Machine-learning estimates, not calculations

[estimated HSE] theta-Al₂O₃, Si-N pair (Si_O–Nᵢ): association energy (energy released on pairing) for (Si_O–Nᵢ)[+3] formed from Si_O[+2] + Nᵢ[+1] = 3.9 eV